A neutral indium vacancy in Sr5LaIn6 (space group #65) (μ_In at the In-rich limit) was studied in ML-DFT-PBEsol, where its formation energy equals 1.11 eV.

amorphous Ge31Se15S54 was studied in ML-DFT-HSE06 (remark: a learned potential made the glass), where its predicted gap without tail states equals 2.82 eV.

Within ML-DFT-r2SCAN, a-SiO2/(Be,B)Ox/a-HfO2 (Be:B = 75:25 in the interlayer) (remark: a learned potential made the glass; this method failed a lab check; the HfO2 is largely crystalline) is found to have a threshold shift of 0.077 V.

cubic TmIn3 (100) on top of hexagonal ZnO (10-10) was studied in ML-r²SCAN+rVV10 (remark: this method failed a lab check), where its work of separation equals 2.00 J/m².

the Al host with P solute at T = 700 K was studied in ML-DFT-r2SCAN, where its free energy of segregation to grain boundaries equals -0.57 eV.

Within ML-DFT-HSE06, AgNbSeS (space group #186) is found to have a predicted band gap of 0.52 eV.

ZnCoAl4O8 (space group #216) was studied in ML-r²SCAN+U, where its hole mass equals 6.9 m_e.

TiMn3C4 (space group #160) was studied in ML-DFT-r2SCAN, where its bulk modulus equals 240 GPa.

Within ML-r²SCAN+rVV10 with HSE06 band edges, P-3m1 Nd2O3(01-11) on R-3m Sb2Te3(0001) (remark: 4f levels left out) is found to have a valence offset (film less substrate) of -1.66 eV.

Within ML-DFT-r2SCAN, MgTi3V2Si2O16 (space group #9) is found to have a formation energy of -2.96 eV per atom.

Within ML-HSE06 + spin-orbit coupling, the junction between Ga0.75In0.25Sb and In0.9375Ga0.0625As0.125P0.875 grown on In0.375Al0.625As(001) (remark: this method failed a lab check) is found to have an electron barrier from the first layer into the second of -0.39 eV.

Within ML-r²SCAN+rVV10 with HSE06 band edges, rhombohedral RhF3 (0001)/monoclinic SrBi2O4 (100) is found to have a valence offset (film less substrate) of -0.32 eV.

Within ML-DFT-HSE06, Sr5Au2Bi5 (space group #12) is found to have a predicted band gap of 0.00 eV.

Interstitial H in Ba2GeAs2 (space group P21/c) was studied in ML-DFT-HSE06 (remark: further charges may be stable), where its transition level above valence band (0/-1) equals 0.51 eV.

Within ML-DFT-r2SCAN, Ca2Ni2Pd (space group C2/c) is found to have a formation energy of -0.27 eV per atom.

Within ML-DFT-r2SCAN, a V3Sb/Ge (111) Schottky junction is found to have an interface energy of 0.88 J/m².

Within ML-HSE06+D3, SmDyS3 (space group P21/m) (remark: 4f levels left out) is found to have a predicted band gap of 1.47 eV.

Within ML-DFT-r2SCAN, MgZr12Al3 (space group #123) is found to have a plasma frequency of 2.77 eV.

Within ML-DFT-r2SCAN, Sr5Zn2 (space group #15) is found to have a shear modulus of 7.4 GPa.

the (10-11) Ba2Ra2SrSi2S9 surface (space group #164) was studied in ML-DFT-r2SCAN, where its ionization potential equals 4.49 eV.

Within ML-r²SCAN with HSE06 band edges, aluminum substituting for magnesium in Mg6Te5S (space group #12) (remark: further charges may be stable) is found to have a transition level above valence band (+1/0) of 1.48 eV.

Within ML-r²SCAN with hybrid band edges, amorphous Tm0.9Ho0.1O1.5 deposited on 1L-MoSe2 (remark: a learned potential made the glass; this method failed a lab check; 4f levels left out) is found to have an electron barrier of 2.84 eV.

The (110) surface of Ca2SiO4 (space group P21/c) (from the bulk band edges) was studied in ML-DFT-HSE06, where its ionization potential equals 6.52 eV.

A dilute Mg dopant in tellurium (space group #225) was studied in ML-DFT-r2SCAN, where its heat of solution from its element equals -1.47 eV.

Within ML-HSE06 + spin-orbit coupling, the junction between AlSb0.5625As0.4375 and Al0.9375In0.0625Sb grown on GaSb(001) (remark: this method failed a lab check) is found to have an electron barrier from the first layer into the second of 0.31 eV.

ordered Si0.6Sn0.4Mo0.4W0.6S4 (space group #2) was studied in ML-DFT-r2SCAN, where its electronic permittivity by r2SCAN equals 7.61.

Within ML-DFT-r2SCAN, the (201) Na2MgV2O7 surface (space group #113) (from the bulk band edges) is found to have an ionization potential of 7.17 eV.

Within an ML model of a learned potential, Ge0.32Si0.21Te0.06Se0.41 glass is found to have a density of 4.04 g/cm³.

Within ML-r²SCAN+rVV10, 1L-InSe supported on Cu (111) is found to have a unrelaxed work of separation of 0.76 J/m².

Within ML-DFT-r2SCAN, the (103) RuGe surface (space group #141) is found to have a surface energy of 1.67 J/m².

The (10-14) surface of Sr3HfZr2Sb6 (space group R-3m) was studied in an ML model of the study of adsorption in HSE06 (starting from r²SCAN+rVV10's structures), where its adsorption energy of O by HSE06 equals -0.55 eV.

Within ML-r²SCAN+U, Ba3Mn2TaO9 (space group #12) is found to have a hole mass of 0.73 m_e.